Surrogate-model predictions

Formula  System  Functional  Binding energy (positive if they attract) (I_O(+3) + Mn_Hf(+1) → I_O–Mn_Hf(+4)) [eV]
m-HfO2  I_{O}–Mn_{Hf}  surrogate HSE06  1.09